Machine-learning estimates, not calculations

{"compound": "diamond cubic Si", "system": "F_Si-Pt_Si pair", "method": "ML-predicted HSE06", "neutral complex dissociation energy [eV]": 2.08}
{"compound": "4H-SiC", "system": "Cl atom occupying a C site next to an extra, interstitial Si atom", "method": "surrogate HSE06", "defect-pair binding energy for Cl_C(+2) + Si_i(+1) → Cl_C–Si_i(+3) [eV]": -0.21}
{"compound": "β-Ga2O3", "system": "Cl_O-Lu_Ga pair", "method": "ML-estimated HSE06", "binding energy associated with Cl_O(+1) + Lu_Ga(0) → Cl_O–Lu_Ga(+1) [eV]": -0.18}
{"compound": "m-HfO2", "system": "Nb substituting for Hf paired with Re in place of one Hf atom", "method": "ML-HSE06", "energy lowering upon pairing, Nb_Hf(+1) + Re_Hf(0) → Nb_Hf–Re_Hf(+1) [eV]": 0.11}
{"compound": "β-Si3N4", "space_group": "P63/m", "system": "complex of the Ga_Si substitutional defect and one Fe atom in an interstitial position at nearest-neighbour separation", "method": "estimated HSE06", "binding energy (attraction positive) for Ga_Si(-1) + Fe_i(+2) → Ga_Si–Fe_i(+1) [eV]": 1.65}
{"compound": "baddeleyite (ZrO₂)", "system": "defect pair of a Zr interstitial and vanadium at an interstitial site", "method": "surrogate hybrid DFT (HSE06)", "E_bind for vanadiumᵢ²⁺ + Zrᵢ³⁺ -> (vanadiumᵢ-Zrᵢ)⁵⁺ (energy released on pairing) [eV]": -0.35}
{"compound": "alpha-Al2O3", "system": "La at an Al site next to a W atom occupying an Al site", "method": "surrogate HSE06", "reaction energy gain for La_Al(0) + W_Al(-1) → La_Al–W_Al(-1) [eV]": 0.47}
{"compound": "HfZrO4", "space_group": "Pc", "system": "C_Hf-N_O complex, an ordered alloy", "method": "surrogate HSE06", "complex binding energy for total charge -5 [eV]": -0.14}